Machine-learning estimates, not calculations

compound  symmetry  system  functional  remark  result
ferroelectric orthorhombic HfO2  -  nearest-neighbor pair of Ti in place of one Hf atom and a Ta_Hf substitution  ML-HSE06  shallow levels aren't counted  transition level above valence band (-6/-7) 6.05 eV
2H-MoS2  -  1NN complex of Sb on the Mo sublattice with the Ca_Mo substitutional defect  surrogate HSE06  -  defect-pair binding energy for Ca_Mo(-1) + Sb_Mo(-1) → Ca_Mo–Sb_Mo(-2) -0.12 eV
litharge-type SnO  -  Sn monovacancy and substitutional Fe on the Sn site on neighbouring sites  ML-predicted HSE06  -  binding energy for E_F pinned at mid-gap 0.6 eV
silicon  -  nearest-neighbor pair of substitutional Pt on the Si sublattice and a Ge_Si substitution  ML-predicted HSE06  -  pair binding energy at total charge +2 0.01 eV
Al2O3  R-3c  Sb migration by the interstitial mechanism, corundum, charge +1  ML-r2SCAN  -  activation energy for migration 2.12 eV
zinc-blende GaAs  -  F_As + V_As complex, q = -1  surrogate HSE06  -  migration enthalpy 2.58 eV
Y3Al5O12  Ia-3d  mobile interstitial Te in the +6 charge state, garnet  ML-predicted HSE06  -  hopping barrier for long-range diffusion 2.4 eV
wurtzite ZnO  -  Cl_O-Sb_Zn complex  estimated HSE06  shallow levels aren't counted  +4/+2 charge-state transition energy above the VBM 1.15 eV
rhombohedral LaAlO3  -  single La vacancy paired with a single Cu atom replacing La at nearest-neighbour distance  estimated HSE06  -  association energy for Cu_La(+1) + v_La(0) → Cu_La–v_La(+1) 1.17 eV
LiTaO3  R3c  migration of interstitial W, rhombohedral, charge +2  ML-predicted r2SCAN  -  migration enthalpy 1.99 eV
BeO  -  interstitial N atom with charge +1, wurtzite  ML-HSE06  -  kinetic barrier to long-range diffusion 2.42 eV
zinc-blende ZnS  F-43m  Sb substituting for Zn and Mn at a site normally held by Zn on neighbouring sites  surrogate HSE06  shallow levels aren't counted  0/-1 level, VBM-referenced 2.74 eV
wurtzite AlN  -  complex of Se replacing a N atom and a vacancy on the N site  ML-predicted HSE06  -  binding energy of the -1 complex 1.97 eV
fluorite CaF2  -  nearest-neighbour pair of P occupying one Ca site and Ga substituting for Ca  ML-estimated HSE06  -  energy released by the reaction Ga_Ca(+1) + P_Ca(+1) → Ga_Ca–P_Ca(+2) 0.31 eV
crystalline InGaZnO4, with Ga and Zn ordered in rows  -  Sn_Ga substitutional defect next to B at a site normally held by In  estimated HSE06  -  pair binding energy for a Fermi level at the conduction band's bottom 0.24 eV
zinc-blende GaSb  -  Ga on the Sb site next to an extra, interstitial Na atom  estimated HSE06  shallow levels aren't counted  thermodynamic 0/-1 level above the valence band 0.03 eV
anatase TiO2  -  Fe interstitial beside As on the O site  ML-HSE06  shallow levels aren't counted  transition level for +6/+5 relative to the VBM 2.09 eV
HfZrO4  Pc  Ge in place of one Hf atom beside Ge at a Hf site, an ordered alloy  surrogate HSE06  -  binding energy (positive if they attract) (Ge_Hf(-2) + Ge_Hf(0) → Ge_Hf–Ge_Hf(-2)) 0.43 eV
MgO  Fm-3m  C migration by the interstitial mechanism, rock-salt, charge -2  ML-r2SCAN  -  migration energy 2.1 eV
bixbyite In2O3  -  Ga on the In sublattice next to substitutional C on the In site  ML-estimated HSE06  -  binding energy (positive if they attract) (Fermi level at mid-gap) 0.33 eV
monoclinic ZrO2  -  nearest-neighbour pair of La substituting for Zr and Ba at a site normally held by Zr  ML-predicted HSE06  -  binding energy (positive if they attract) (Fermi level at mid-gap) -0.09 eV
alpha-quartz SiO2  P3221  Nb_Si-Na_i complex  ML-HSE06  -  complex binding energy for total charge +2 -0.86 eV
TiSi2  Fddd  Pt migration by the vacancy mechanism, C54, on Si's site, paired with a vacancy of Si  surrogate r2SCAN  -  diffusion barrier 1.45 eV
β-Ga2O3  C2/m  nearest-neighbor pair of Zr substituting for Ga and substitutional B on the Ga sublattice  ML-HSE06  -  binding energy (positive if they attract) (Fermi level at the host's own trapped hole's level) -0.1 eV
wurtzite GaN  P63mc  As_N-W_Ga complex  ML-HSE06  -  binding energy for As_N(0) + W_Ga(+2) → As_N–W_Ga(+2) 0.43 eV
zircon, ZrSiO4  -  B on the Zr sublattice with the N interstitial as its nearest neighbour  ML-predicted HSE06  -  binding energy of the complex formed via B_Zr(-1) + N_i(+2) → B_Zr–N_i(+1) 3.36 eV
cubic ZnSe  -  single Si atom replacing Zn with interstitial Cr as its nearest neighbour  surrogate HSE06  -  binding energy for E_F pinned at the valence band's top -1.22 eV
rutile SnO2  P42/mnm  substitutional Ta on the Sn sublattice next to an O atom at an interstitial site  ML-predicted HSE06  shallow levels aren't counted  E_C − ε(+1/-1) 0.72 eV
bixbyite Y2O3  -  complex of Al at an Y site and interstitial Na  surrogate HSE06  shallow levels aren't counted  position of the +1/0 level above the VBM 5.04 eV
hafnon (HfSiO4)  -  one Br atom in place of a host O atom and P substituting for Hf on neighbouring sites  ML-HSE06  -  binding energy associated with Br_O(-1) + P_Hf(-1) → Br_O–P_Hf(-2) 2.48 eV
cubic BAs  F-43m  K occupying one B site next to H at an interstitial site  surrogate HSE06  -  binding energy (positive if they attract) (between neutral defects) 1.49 eV
hexagonal La2O3  P-3m1  P_O-Ni_i pair  surrogate HSE06  shallow levels aren't counted  +3/+2 charge-state transition energy above the VBM 2.28 eV